| Compound | Space group | System | Functional | Remark | Result |
|---|---|---|---|---|---|
| CuPt2Rh2 | #164 | - | ML-r²SCAN | - | formation enthalpy -0.02 eV atom⁻¹ |
| SnZrRh2 | #143 | - | ML-r²SCAN | - | bulk modulus 172 GPa |
| Mo2Cu9ZnAlSc | #166 | neutral Cu vacancy defect, Cu-rich | ML-r²SCAN | - | formation energy 1.17 eV |
| non-crystalline Y0.46Nb0.28Si0.26O1.91 | - | - | ML-r2SCAN+rVV10 | a learned potential made the glass | volumetric mass density 4.49 g cm⁻³ |
| RbNaTl10H6Br6 | Pbcn | (001) surface, from the bulk band edges | ML-HSE | - | ionization potential 5.25 eV |
| Al4CoLa | #51 | - | ML-r²SCAN | - | predicted band gap 0.00 eV |
| AgAsO3 | #148 | - | ML-r²SCAN | - | shear modulus 26.9 GPa |
| InxGa1−xAs (x = 0.625)/AlxGa1−xAs (x = 0.125) interface, pseudomorphic on InP(001) | - | - | ML-HSE06+SOC | this method failed a lab check | VBM of In0.625Ga0.375As relative to Al0.125Ga0.875As -0.07 eV |